# Surrogate-model predictions (not calculations)

| formula | space group | system | method | result |
|---|---|---|---|---|
| Ta2Rh | I4/mmm | - | ML-DFT (r2SCAN) | L* (CIELAB colour) 81.3 |
| Mn2Np7O16 | I4_1/amd | - | ML-r²SCAN+U | predicted lowest direct bandgap 0.73 eV |
| Ti12Mn12P5 | F-43m | - | ML-DFT (PBEsol) | spin polarization ratio at the Fermi energy (absolute value) 18.6 % |
| Ca2PdAu3Ga4 | P-4m2 | - | ML-DFT (r2SCAN) | bulk modulus B 86 GPa |
| magnesium metaborate | C2 | calculated at 300 K | ML-DFT (r2SCAN) | phonon thermal conductivity for a grain size of 100 nm 8.9 W/(m·K) |
| Ti3Mo5Ir2 | P2/m | - | ML-DFT (r2SCAN) | E 291 GPa |
| Sr5Mg2As | I4/mcm | - | ML-DFT (r2SCAN) | electronic density of states at the Fermi level N(E_F) 0.65 per eV per atom |
| LiAl4Te2At3S3 | Pmn21 | - | ML-r²SCAN+rVV10 and r²SCAN | largest longitudinal piezoelectric modulus d 4.4 pC/N |